Estimated by a model fitted to DFT

crystal & symmetry & system & method & remark & result \\
\hline
alpha-alumina & R-3c, #167 & C_O–Li_Al center & surrogate HSE06 & shallow levels aren't counted & transition level above valence band (-3/-4) 5.56 eV \\
bixbyite yttrium oxide & - & Be_i–O_i center & ML-estimated HSE06 & shallow levels aren't counted & transition level above valence band (+3/+2) 0.1 eV \\
monoclinic HfO2 & P21/c & Ba on Hf's site next to Sr on Hf's site & estimated HSE06 & shallow levels aren't counted & transition level above valence band (0/-2) 1.55 eV \\
monoclinic HZO & Pc, #7 & Sr_Hf–V_Zr center, ordered alloy & ML-estimated HSE06 & shallow levels aren't counted & transition level above valence band (-2/-4) 2.07 eV \\